Machine-learning estimates for materials that may not exist (not first-principles results).

Task: estimate the ML-r2SCAN result for MgHg2Te3 (Imm2, no. 44).
Answer: electron effective mass for density of states calculations 0.061 mₑ

Q: What does ML-r2SCAN+rVV10 give for AgAlGeO4 (I-4) (at 300 K)?
A: The lattice thermal diffusivity α_L is 1.50 mm²/s.

Q: What does ML-r2SCAN give for Zr6SnGeRh (P-42m, no. 111)?
A: The lowest plasmon energy is 16.5 eV.

Task: estimate the ML-r2SCAN with HSE06 band edges result for a nitrogen substitutional on oxygen (NO) in rhodium(III) oxide (Pbcn, no. 60) (remark: further charges may be stable).
Answer: donor ionization energy (1+/0) 2.13 eV